Estimated by a model fitted to DFT

rock-salt MgO, In_Mg-H_i pair
functional: surrogate HSE06
energy released by the reaction In_Mg(0) + H_i(-1) → In_Mg–H_i(-1): 0.44 eV

4H-SiC, complex of an arsenic atom occupying a carbon site and a Mg_C substitution
functional: ML-estimated HSE06
association energy for As_C(+1) + Mg_C(+2) → As_C–Mg_C(+3): -0.3 eV

cubic BN, Li interstitial directly beside interstitial Na
functional: ML-HSE06
binding energy (positive if they attract) (Li_i(-1) + Na_i(+1) → Li_i–Na_i(0)): 2.14 eV

rutile SnO2 (P42/mnm), Li atom at an interstitial site beside C replacing an O atom
functional: ML-HSE06
binding energy at E_F = mid-gap: -0.54 eV

alpha-quartz GeO2, C in place of one O atom paired with a N interstitial
functional: ML-estimated HSE06
binding energy for C_O(0) + N_i(+1) → C_O–N_i(+1): 3.87 eV

silicon, Si at an interstitial site in the first coordination shell of a single Fe interstitial
functional: ML-predicted HSE06
binding energy of the +1 complex: 1.25 eV

rhombohedral perovskite LaAlO3, Ti substituting for La beside a F_O substitution
functional: ML-HSE06
Fermi-level-dependent binding energy at mid-gap: 0.15 eV

wurtzite GaN (P63mc), Y on Ga's site next to Zn on Ga's site
functional: surrogate HSE06
binding energy of the pair in charge state -1: 0.05 eV